Predictions of a model fitted to DFT for materials that may not exist

Calculations on Sn2Si2Te4S (P-3m1) with ML-HSE06+D3 yield a heat of formation of -0.14 eV/atom. With ML-r²SCAN+rVV10 with HSE06 band edges, we obtain for a CoAl(110)/Ti-ended CaTiO3(010) stack an n-type SBH of 0.40 eV. With ML-r²SCAN with HSE06 band edges, we obtain for IrO2 on top of Si(111) (remark: this method failed a lab check) an n-type SBH of 0.47 eV. With ML-HSEsol, we obtain for Zr3SbAs3 (P213) an estimated band-gap energy of 0.00 eV. With ML-r²SCAN+rVV10, we obtain for amorphous 61.4Al2O3–14La2O3–24.6ZnO (mol%) (remark: a learned potential made the glass) a Young's modulus of 118 GPa. Calculations on the In0.5625Ga0.4375As0.25P0.75–Al0.3125In0.6875As heterointerface (substrate: InP(001)) with ML-HSE06+SOC (remark: this method failed a lab check) yield a ΔEc (In0.6875Al0.3125As relative to In0.5625Ga0.4375As0.25P0.75) of -0.07 eV. Calculations on a (331)-oriented surface of LaVSiO6 (P-43m) with ML-r2SCAN yield a surface energy γ of 0.67 J m-2. Calculations on 1L-Bi2Te3 contacted by Bi(01-12) with ML-r²SCAN+rVV10 yield an unrelaxed work of separation W_sep of 0.35 J m-2. Calculations on the β-Al0.75In0.5Ga0.75O3–β-Ga1.25Al0.75O3 heterointerface (substrate: β-AlGaO3(001)) with an ML model of a dielectric-dependent hybrid+SOC (remark: this method failed a lab check) yield a ΔEv (β-Al0.75In0.5Ga0.75O3 relative to β-Al0.75Ga1.25O3) of 0.28 eV. Calculations on amorphous Si45Al44Sr11 oxynitride with 37% N with ML-HSE06 (remark: a learned potential made the glass) yield an estimated bandgap with tail states of 4.23 eV. With ML-r2SCAN, we obtain for a (100)-oriented surface of Th4FeC3 (Amm2) a surface energy γ of 1.02 J m-2. With an ML model of the study of adsorption in HSE06 (starting from r²SCAN's structures), we obtain for a (10-12)-oriented surface of Co3PdSi10 (P-3m1) a HSE06-calculated hydrogen adsorption energy ΔE_H of -0.48 eV. Calculations on TaB on GaN(0001) with ML-r²SCAN with HSE06 band edges (remark: this method failed a lab check) yield an n-type SBH of 0.95 eV. Calculations on TiMo2Zn (P4mm) with ML-r2SCAN yield a shear modulus G of 83 GPa. With ML-r2SCAN, we obtain for a (110)-oriented surface of Ra5Nb2O9(O2) (C2/c) (from the bulk band edges) an ionization potential of 3.62 eV. Calculations on a Rh(111)/TaB(101) stack with ML-r²SCAN+rVV10 (remark: this method failed a lab check) yield an ideal work of separation of 4.99 J m-2. With ML-r2SCAN, we obtain for a (112)-oriented surface of Sc2Zr3In3 (Pmmm) a surface energy γ of 1.40 J m-2. With an ML model of the study of adsorption in HSE06 (starting from r²SCAN's structures), we obtain for the (100) surface of SrLa2Fe2O7 (I4/mmm) a HSE06-calculated fluorine adsorption energy ΔE_F of -0.08 eV. Calculations on Sc2NiAu (Fm-3m) with ML-r2SCAN yield an ωp of 5.91 eV. Calculations on TiAl3(101) on a Si2N2O(100) substrate with ML-r²SCAN+rVV10 with HSE06 band edges (remark: this method failed a lab check) yield an n-type SBH of 3.44 eV. With ML-r2SCAN, we obtain for a (0001)-oriented surface of MnFeSc2O6 (P31m) a surface energy γ of 1.10 J m-2. Calculations on a (001)-oriented surface of ordered Hf0.5Zr0.5SiO4 (I-4m2) with ML-r2SCAN yield a surface energy γ of 1.35 J m-2. Calculations on the (110) surface of Na7CuMo4O16 (Ima2) (from the bulk band edges) with ML-r2SCAN yield an ionization potential of 4.34 eV. Calculations on Mn5PtAu4 (P4/mmm) with ML-r2SCAN yield a heat of formation of -0.41 eV/atom. With ML-r2SCAN, we obtain for LaCu2 on SiGe(001) an interface energy per unit area of -0.85 J m-2. Calculations on a CuPd(110)/MgSiN2(010) stack with ML-r²SCAN+rVV10 with HSE06 band edges yield an n-type SBH of 3.23 eV. Calculations on Nb4O5(100) on a ZnAl2Te4(100) substrate with ML-r²SCAN+rVV10 (remark: this method failed a lab check) yield an ideal work of separation of 1.42 J m-2. Calculations on the Sb2AsSe2 homobilayer with ML-r²SCAN+rVV10 (remark: this method failed a lab check) yield a W_sep of 0.374 J m-2. Calculations on Zn8GaSc15O32 (R-3m) with ML-r²SCANh yield a heat of formation of -3.17 eV/atom. With ML-r2SCAN, we obtain for V3B2 on top of AlAs(110) an interface energy per unit area of 1.76 J m-2. With an ML model of the study of adsorption in HSE06 (starting from r²SCAN's structures), we obtain for a (110)-oriented surface of Zr3SnB (P-1) a HSE06-calculated hydrogen adsorption energy ΔE_H of -1.17 eV. Calculations on amorphous SiO2/HfO2 with an oxide layer of 75% W and 25% Tm with ML-r2SCAN (remark: a learned potential made the glass; this method failed a lab check; the HfO2 is largely crystalline) yield a Vth change of -0.142 V.